| formula | space group | theory | average electron effective mass [m_e] |
|---|---|---|---|
| KCoSO | P1 | ML-HSE06 with spin-orbit coupling where it matters, over all directions | 3.2 |
| cubic Na2PbMgF6 | Fm-3m | ML-r2SCAN | 1.00 |
| orthorhombic Cs4K2IBr3Cl2F24 | Immm | ML-r2SCAN | 9.3 |
| monoclinic Sr2Si3O8 | P21/c | ML-r2SCAN | 0.49 |